Approximate values from a learned model for known or invented materials.

ML-r2SCAN shifted to the HSE06 gap run on LiYSiO₄ (#62) finished: direct absorption at 589 nm = 0.0 per μm
ML-r2SCAN+U shifted to the HSE06 gap run on LiMnAlO4 (Imma) finished: direct absorption at 589 nm = 0.0 per μm